Estimated by a model fitted to DFT

crystal & functional & work of separation per unit area [J m-2] \\
\hline
PdTe2(0001) [P-3m1]/TiSi2(010) [Cmcm] & estimated r²SCAN+rVV10 & 1.88 \\
MoSi2(001) [I4/mmm]/Ta(110) [Im-3m] & estimated r²SCAN+rVV10 & 4.75 \\